# Surrogate-model predictions

With ML-r2SCAN meta-GGA, we obtain for SrMgIrZn2 [P4/mmm] a rigidity modulus of 28.7 GPa.
Calculations on the a-SiO2/AgRe interface with ML-r2SCAN meta-GGA (remark: a learned potential made the glass) yield an unrelaxed W_sep of 0.28 J/m².
With ML-r2SCAN meta-GGA, we obtain for Ca8NdZn2GaRu3 [P-3m1] a formation energy of -0.13 eV/atom.
With ML-r2SCAN+rVV10, we obtain for amorphous Nb67Ti33 oxide (remark: a learned potential made the glass) an elastic modulus (E) of 81 GPa.
Calculations on Co2Ni3Th [Pm-3m] with ML-r2SCAN meta-GGA yield a predicted energy gap of 0.00 eV.
Calculations on F6FeMnNi [Ccc2] with ML-HSE06 hybrid DFT yield a clamped-ion dielectric permittivity ε(∞) of 2.36.
With ML-HSEsol, we obtain for AgAl7Ga8Ni15SbTe32 [P-4] a predicted energy gap of 0.40 eV.
With ML-r2SCAN meta-GGA, we obtain for an amorphous SiO2–HfO2 dielectric stack incorporating a layer of Ga–Ho–O with cation fractions of 50% Ga and 50% Ho (remark: a learned potential made the glass; this method failed a lab check; the HfO2 is largely crystalline) a threshold voltage shift of -0.146 V.
With ML-r2SCAN+rVV10, we obtain for Ni3Rh3Sn [Cmcm] a predicted energy gap of 0.00 eV.
With ML-r2SCAN+rVV10, we obtain for a TaSe2 contact to monolayer α-In2Se3 (octahedral In down) an unrelaxed work of adhesion of 0.24 J/m².
With ML-r2SCAN+rVV10, we obtain for the Al3Sc (111)–Si2N2O (010) interface (remark: this method failed a lab check) an ideal work of separation (W_sep) of 2.10 J/m².
With ML-r2SCAN+U+rVV10, we obtain for GaO5SrW [C2/c] a formation energy of -2.52 eV/atom.